Estimates for ideal, clean interfaces

We ran ML-predicted r2SCAN+rVV10 on a hexagonal TiSe(101̄0)/tetragonal Tb₂O₂Te(102) junction (remark: this method failed a lab check: work of separation) and found that its interface separation energy is 0.7 J/m².
We ran ML-predicted r2SCAN+rVV10 on a β-MoTe₂(001)/orthorhombic Pd₃S(001) junction and found that its interface separation energy is 1.36 J/m².
When Pnnm Zr2Se(110) on P42/nmc HfO2(100) is calculated with ML-predicted r2SCAN+rVV10 (remark: this method failed a lab check: work of separation), the interface separation energy is 2.42 J/m².
When a cubic Mg₂Ge(111)/monoclinic Ba₂Bi₂O₅(100) junction is calculated with ML-predicted r2SCAN+rVV10, the interface separation energy is 0.79 J/m².
When a rhombohedral Ti₅Al₂C₃(0001)/cubic KMnF₃(111) junction is calculated with ML-predicted r2SCAN+rVV10 (remark: this method failed a lab check: work of separation), the interface separation energy is 2.63 J/m².
When a β-TeO₃(011̄2)/orthorhombic OsP₂(010) junction is calculated with ML-predicted r2SCAN+rVV10, the interface separation energy is 2.56 J/m².
We ran ML-predicted r2SCAN+rVV10 on R-3m Sb(0001) on Fm-3m CaTe(100) (remark: this method failed a lab check: work of separation) and found that its interface separation energy is 0.28 J/m².
We ran ML-predicted r2SCAN+rVV10 on Cu(001) on PdCoO2(01−12) (delafossite structure) (remark: this method has passed no lab check, and failed one on pairs that react) and found that its work of interfacial separation per unit area is 2.28 J/m².